Read every value below as a machine-learned estimate of what the stated method would give, not as a calculation or measurement. Some random noise has been added.

In the ML-r2SCAN description of Rh(111) deposited over Ti at a dose of 8.9e14 cm^-2 on KTaO3(110) (cubic perovskite structure) (remark: not checked against measurements), the relaxed separation work is 2.1 J/m2.
We report the ML-HSE06 defect-pair binding energy (all species neutral, positive for attraction) for a pair of adjacent defects in Hf0.5Zr0.5O2 in hafnia's polar orthorhombic form, with Hf and Zr in alternate (001) planes comprising a vacancy left by a missing O atom and the W_Hf substitutional defect as 1.9 eV.
The ML-HSE06 result for the interstitial binding energy (relative to the existing neutral cluster and a distant neutral interstitial, positive if bound) of the dopant-decorated vacancy B2V in Ge (Fd-3m) after capturing the Ru interstitial is about 4.4 eV.
Note on the 1NN complex of one S atom in place of a host P atom with H substituting for P in InP (F-43m): neutral-state binding energy with ML-HSE06 is 1.5 eV.
Note on the 1NN complex of one Ge atom in place of a host Zn atom with W at an interstitial site in InGaZnO4 (P2/m): neutral-pair binding energy with ML-HSE06 is -0.3 eV.
In the case of a pair of adjacent defects in wurtzite AlN comprising a single Ti atom replacing Al and one C atom in place of a host Al atom, the neutral complex binding energy from ML-HSE06 is about 1.5 eV.
[ML-HSE06] The defect-pair binding energy for a complex of one Fe atom in an interstitial position and an interstitial Nb atom at nearest-neighbour separation in ZnTe (F-43m) (remark: all defects neutral) is 2.15 eV.
Based on ML-r2SCAN, the segregation energy for Ge on the Si sublattice at the interface of NbCo2Ga (relaxed from COD 1524143) on Si(001) (remark: an idealized interface) is estimated at -1.4 eV.
System: interstitial Nb at the buried interface of Ir (fcc)-covered Si(111) (remark: an idealized interface); functional: ML-r2SCAN; segregation energy (final minus initial energy as the dopant leaves the semiconductor interior for the best interface site): -3.0 eV.
Method: ML-HSE06; property: defect-pair binding energy; structure: substitutional Mn on the Si site directly beside the W-on-Si substitution in silicon (remark: all defects neutral); value: 1.85 eV.
ML-r2SCAN puts the energy of segregation (dopant at the optimal interface site minus dopant in the semiconductor) for an interstitial Cr atom at the TaGe2 (CrSi2 type)/Ge(111) interface (remark: an idealized interface) at -3.2 eV.
System: the 1NN complex of one Br atom in place of a host As atom with one Ni atom in an interstitial position in AlAs (remark: all defects neutral); functional: ML-HSE06; defect-defect binding energy: 0.5 eV.
The ML-r2SCAN+rVV10 relaxed work of separation (cost per unit area of detaching the film, with the impurity on the more favourable face) for the Nb(110)/Ta2C(0001) (anti-CdI2 structure) boundary decorated with Cl impurities at 1.2e15 cm⁻² (remark: this method has passed no lab check, and failed one on pairs that react) is 1.45 J/m2.
Next is the nearest-neighbour pair of Cu on the Sr sublattice and an extra Ru atom between lattice sites in SrTiO3, where ML-HSE06 puts the binding energy (cost of moving the two defects far apart, all species neutral) at about 4.6 eV.
